| Compound | Symmetry | Theory | Absorptive part of the interband relative permittivity at 1.5 eV |
|---|---|---|---|
| HoNi5Si3 (holmium nickel silicide) | Pnma, #62 | ML-r2SCAN | 24 |
| La$_{2}$Pt$_{4}$PdP$_{3}$ | Cm, #8 | ML-r2SCAN | 18 |